Crystal	Method	Remark	Mass per unit volume [g/cm3]
amorphous Si49Ti39Nb12 oxide	ML-r2SCAN+rVV10	a learned potential made the glass	3.0
amorphous B50Si43Al7 oxynitride with 50% N	ML-r2SCAN+rVV10	a learned potential made the glass	2.3